ML-r2SCAN meta-GGA predicts that VGa2Ge2Rh2 (Pnma) has an imaginary part of the interband dielectric function at 5 eV of 13.3. ML-r2SCAN meta-GGA gives Ca2Ni3RuAs4 (P-4m2) an imaginary part of the interband dielectric function at 5 eV of 7.77. ML-r2SCAN meta-GGA gives Sr3Mg2Ir4 (C2/m) an imaginary part of the interband dielectric function at 5 eV of 5.22. ML-r²SCAN+rVV10 gives K2In2BiSb (C2/m) an imaginary part of the interband dielectric function at 5 eV of 5.47. ML-r²SCAN+rVV10 predicts that VSnSe4 (C2/m) has an imaginary part of the interband dielectric function at 5 eV of 8.9. ML-r2SCAN meta-GGA predicts that CaHf3N4 (Cmmm) has an imaginary part of the interband dielectric function at 5 eV of 3.90. ML-r2SCAN meta-GGA gives Mn2PdAu (Pmmm) an imaginary part of the interband dielectric function at 5 eV of 6.16. ML-r2SCAN meta-GGA gives Ca3CuIn2 (Cmmm) an imaginary part of the interband dielectric function at 5 eV of 4.20. ML-r2SCAN meta-GGA gives Ti3ZnHf3 (Cmmm) an imaginary part of the interband dielectric function at 5 eV of 7.10. ML-r2SCAN meta-GGA gives Ta6RuN (P-31c) an imaginary part of the interband dielectric function at 5 eV of 11.7. ML-r2SCAN meta-GGA predicts that Pd4Ge (I41/a) has an imaginary part of the interband dielectric function at 5 eV of 5.92. ML-r2SCAN meta-GGA gives La7MgCuRu2 (P42/ncm) an imaginary part of the interband dielectric function at 5 eV of 5.53. ML-r²SCAN+rVV10 predicts that Pd5As3 (Pmm2) has an imaginary part of the interband dielectric function at 5 eV of 7.52. ML-r2SCAN meta-GGA gives Sr2Mg3Cr2 (P212121) an imaginary part of the interband dielectric function at 5 eV of 2.52. ML-r2SCAN meta-GGA gives Ca2AlAu4Si3 (P-4m2) an imaginary part of the interband dielectric function at 5 eV of 6.20. ML-r2SCAN meta-GGA predicts that Ba2Pt3As (Fmmm) has an imaginary part of the interband dielectric function at 5 eV of 5.67. ML-r2SCAN meta-GGA gives IrPtNiGa (F-43m) an imaginary part of the interband dielectric function at 5 eV of 7.39. ML-r2SCAN meta-GGA predicts that HfCu4Zn8 (P4/mbm) has an imaginary part of the interband dielectric function at 5 eV of 6.88. ML-r2SCAN meta-GGA predicts that Au2Ga16Sn (R3m) has an imaginary part of the interband dielectric function at 5 eV of 2.55. ML-r2SCAN meta-GGA gives Dy4GeAs2Se (I-4m2) an imaginary part of the interband dielectric function at 5 eV of 8.6. ML-r2SCAN meta-GGA predicts that La9Y3B8Rh20 (Immm) has an imaginary part of the interband dielectric function at 5 eV of 10.4. ML-r2SCAN meta-GGA gives alpha-CaGe2 an imaginary part of the interband dielectric function at 5 eV of 9.0. ML-r2SCAN meta-GGA predicts that TbMnAs (Pnma) has an imaginary part of the interband dielectric function at 5 eV of 9.1. ML-r2SCAN meta-GGA gives BaSnGe (I4/mcm) an imaginary part of the interband dielectric function at 5 eV of 6.37. ML-r2SCAN meta-GGA predicts that CaTi5Zn4 (P4/mmm) has an imaginary part of the interband dielectric function at 5 eV of 5.74. ML-r2SCAN meta-GGA gives La2Mg3GaSb4 (P-4m2) an imaginary part of the interband dielectric function at 5 eV of 7.86. ML-r2SCAN meta-GGA predicts that NiIr2 (I41/amd) has an imaginary part of the interband dielectric function at 5 eV of 6.07. ML-r2SCAN meta-GGA predicts that Ti3Rh2Ag (P-6m2) has an imaginary part of the interband dielectric function at 5 eV of 10.5. ML-r2SCAN meta-GGA predicts that LaMgCu2Si2 (P-3m1) has an imaginary part of the interband dielectric function at 5 eV of 8.9. ML-r2SCAN meta-GGA predicts that GeAg2Au2Ga (Pmc21) has an imaginary part of the interband dielectric function at 5 eV of 4.80. ML-r2SCAN meta-GGA predicts that MgAl2ZrRu4 (R-3m) has an imaginary part of the interband dielectric function at 5 eV of 10.0. ML-r2SCAN meta-GGA predicts that HoAl4Cu4Ag4 (Pmm2) has an imaginary part of the interband dielectric function at 5 eV of 5.50.